Neural-network predictions for materials that may not exist (not first-principles results):

La2PdCu in Amm2 was studied in ML-r²SCAN, where its estimated electronic band gap equals 0.0 eV. Within ML-GGA-PBEsol, Y2Pd2In in P4/mbm is found to have an estimated electronic band gap of 0.0 eV. Within ML-r2SCAN+rVV10 with HSE06 band edges, ZrTe2/monolayer MoS2 (remark: this method failed a lab check) is found to have an E_c − E_F at the interface of 0.8 eV. the Ta3Be/a-Al2O3 interface was studied in ML-r²SCAN (remark: a learned potential made the glass; this method failed a lab check), where its effective workfunction Φ_eff equals 3.9 eV. Within an ML model of a dielectric-dependent hybrid + SOC, the β-Al0.75In0.5Ga0.75O3/β-Ga1.75Al0.25O3 heterojunction (substrate: β-In2O3(001)) (remark: this method failed a lab check) is found to have a conduction band lineup (second layer measured from the first layer) of -0.1 eV. Al2In2CoSbTe2 in P-6m2 was studied in ML-r2SCAN, quasi-harmonic to first order, where its mean linear thermal expansion coefficient at 300 K from r2SCAN equals 9 10⁻⁶/K. Sn vacancy in Ta2Sn3Se8 in Pbam was studied in ML-r2SCAN with HSE06 band edges (remark: further charges may be stable), where its (0/-) thermodynamic transition level above the valence band edge equals 0.1 eV. a (11-1)-oriented KOH·4H2O surface in P21/c was studied in ML-r2SCAN+rVV10, where its specific surface energy equals 0.3 J m⁻². calcium manganese germanium garnet in I41/a was studied in ML-r2SCAN+U+rVV10, where its estimated electronic band gap equals 1.5 eV. Within ML-r²SCAN, ordered YIn1.5Ga1.5N4 in Cmc21 is found to have an estimated electronic band gap of 1.3 eV. The (10-10) surface of Ac2O3 in P-3m1 (from the bulk band edges) was studied in ML-r²SCAN, where its ionization potential equals 4.5 eV. Within ML-HSE06, on the structure from r2SCAN, Y2MgGeO6 in P21/c is found to have an ion-clamped dielectric constant from the HSE06 hybrid functional of 3.7. Within ML-r²SCAN, AcRh2B10 in Cmcm is found to have a compression modulus of 218 GPa. A H interstitial (H_{i}) in Sr3PdAs2 in Pnma was studied in an ML model of the study of a defect (r2SCAN+rVV10, against HSE06's band edges) (remark: further charges may be stable), where its mid-gap defect formation energy in the most favourable chemical-potential limit equals 0.5 eV. Within ML-r²SCAN, the Lu3Pt/a-SiO2 interface (remark: a learned potential made the glass; this method failed a lab check) is found to have an effective workfunction Φ_eff of 3.3 eV. glassy Zn0.54Ga0.39Hf0.07O1.265 was studied in ML-r2SCAN+rVV10 (remark: a learned potential made the glass), where its Young modulus equals 101 GPa.